Estimated by a model fitted to DFT

HfIr3 (100) on a Tb2O2Te (103) substrate was studied in ML-predicted r2SCAN+rVV10 (remark: this method failed a lab check: work of separation), where its work of separation equals 2.22 J/m².